Estimates for ideal, clean interfaces

compound; method; remark; separation work [J/m²]
Nb5Te4(110)/TiB2(10-11); estimated r2SCAN+rVV10; -; 1.5
TaSe3(10-1)/Mo2C(101); estimated r2SCAN+rVV10; -; 2.2
Pm-3m TaIr3(111) on Pm-3m FeNi3(111); estimated r2SCAN+rVV10; -; 4.7
Pm-3m TbMg(100) on Fm-3m ZrN(100); estimated r2SCAN+rVV10; -; 2.1
P63/mmc Cd(0001) on Fm-3m HoAs(100); estimated r2SCAN+rVV10; -; 0.9
CuAlS2(110)/LaSeF(0001); estimated r2SCAN+rVV10; -; 1
CuAlTe2(103)/GaSb(110); estimated r2SCAN+rVV10; -; 0.7
Lu(10-11)/ScB2(10-11); estimated r2SCAN+rVV10; -; 2.8
P63/mmc VP(10-10) on R-3m Y2C(0001); estimated r2SCAN+rVV10; -; 2.7
F-43m NiMnSb(110) on Fd-3m PrMg2(100); estimated r2SCAN+rVV10; -; 2.3
HfW2(111)/K2Pt(111); estimated r2SCAN+rVV10; this method failed a lab check: work of separation; 2.2
InGaO3(11-20)/BaZnO2(01-12); estimated r2SCAN+rVV10; -; 1.8
Ni(111)/AlInN2(010) [wurtzite (10-10)]; estimated r2SCAN+rVV10; this method failed a lab check: work of separation; 2.4
YbPd(110)/Ni(110); estimated r2SCAN+rVV10; -; 3.3
HfB12(110)/ScB2(11-20); estimated r2SCAN+rVV10; -; 4.7
Ho(0001)/BaF2(111); estimated r2SCAN+rVV10; this method failed a lab check: work of separation; 0.8